Machine-learning estimates for known or invented materials (not first-principles results):

| crystal | functional | remark | density (d) [g/cm^3] |
|---|---|---|---|
| glassy Si0.57Al0.28P0.15Ox | ML-r2SCAN+rVV10 | a learned potential made the glass | 2.34 |
| glassy K–As–Te (17 at.% K, 13 at.% As and 70 at.% Te) | ML-r2SCAN+rVV10 | a learned potential made the glass | 5.27 |
| amorphous Y41Zr15W28Cu16 | ML-DFT-r2SCAN | a learned potential made the glass | 8.11 |
| glassy Zr–Ge–Te (55 at.% Zr, 6 at.% Ge and 39 at.% Te) | ML-r2SCAN+rVV10 | a learned potential made the glass | 6.33 |
| glassy Hf0.65Ba0.18Sc0.17Ox | ML-r2SCAN+rVV10 | a learned potential made the glass | 7.64 |
| glassy As–Se–S (20 at.% As, 73 at.% Se and 7 at.% S) | ML-r2SCAN+rVV10 | a learned potential made the glass | 4.16 |
| glassy Al0.68W0.15Si0.09Nb0.08Ox | ML-r2SCAN+rVV10 | a learned potential made the glass | 4.01 |
| glassy Al-Hf-Zr-O-N (cation ratio Al:Hf:Zr = 54:26:20, N/(N+O) = 0.5) | ML-r2SCAN+rVV10 | a learned potential made the glass | 5.77 |
| glassy Ga–Si–Te–Se (47 at.% Ga, 10 at.% Si, 31 at.% Te and 12 at.% Se) | ML-r2SCAN+rVV10 | a learned potential made the glass | 5.05 |
| glassy silicon tellurium oxide (Te/(Si+Te) = 0.07) | ML-r2SCAN+rVV10 | a learned potential made the glass | 2.46 |
| glassy Ge–Sb–Te–S (17 at.% Ge, 22 at.% Sb, 13 at.% Te and 48 at.% S) | ML-r2SCAN+rVV10 | a learned potential made the glass | 4.01 |
| glassy Si–Se (8 at.% Si and 92 at.% Se) | ML-r2SCAN+rVV10 | a learned potential made the glass | 3.99 |
| melt-quenched amorphous cobalt-tantalum (70 at.% Co and 30 at.% Ta) | ML-DFT-r2SCAN | a learned potential made the glass | 12.40 |
| amorphous Ge59Ga32Si9 oxide | ML-r2SCAN+rVV10 | a learned potential made the glass | 3.98 |
| glassy Ge–Si–Se (21 at.% Ge, 31 at.% Si and 48 at.% Se) | ML-r2SCAN+rVV10 | a learned potential made the glass | 3.79 |
| glassy germanium silicon oxide (Si/(Ge+Si) = 0.15) | ML-r2SCAN+rVV10 | a learned potential made the glass | 3.40 |
| glassy Bi0.43Zr0.39Ti0.18Ox | ML-r2SCAN+rVV10 | a learned potential made the glass | 6.75 |
| glassy boron yttrium aluminum oxide (Y/(B+Y+Al) = 0.17, Al/(B+Y+Al) = 0.04) | ML-r2SCAN+rVV10 | a learned potential made the glass | 2.80 |
| amorphous Bi49Nb25Ti21Al5 oxide | ML-r2SCAN+rVV10 | a learned potential made the glass | 6.60 |
| glassy tin germanium silicon oxide (Ge/(Sn+Ge+Si) = 0.08, Si/(Sn+Ge+Si) = 0.06) | ML-r2SCAN+rVV10 | a learned potential made the glass | 6.16 |
| glassy As–Te–Se (8 at.% As, 18 at.% Te and 74 at.% Se) | ML-r2SCAN+rVV10 | a learned potential made the glass | 4.60 |
| glassy Nb0.47Si0.21Al0.16Zn0.16Ox | ML-r2SCAN+rVV10 | a learned potential made the glass | 3.91 |
| melt-quenched amorphous Co–Bi–Ta (71 at.% Co, 24 at.% Bi and 5 at.% Ta) | ML-DFT-r2SCAN | a learned potential made the glass | 10.21 |
| melt-quenched amorphous Co–Nb–B (81 at.% Co, 8 at.% Nb and 11 at.% B) | ML-DFT-r2SCAN | a learned potential made the glass | 8.63 |